Surrogate-model predictions

Within ML-predicted r2SCAN, the +1 state of Sb(i) in Si3N4 (β-phase) is found to have a long-range migration barrier of 0.11 eV. Within ML-predicted HSE06, diffusing Mn interstitials in the +1 charge state in GaP (zinc-blende) is found to have a migration enthalpy of 0.6 eV. The Ba_Al–V_Al complex with charge -4 in zinc-blende AlAs was studied in surrogate r2SCAN, where its migration barrier equals 2.37 eV. Within estimated r2SCAN, Re_Ag–V_Ag pair in Ag [Fm-3m] (fcc) is found to have a migration barrier of 1.02 eV.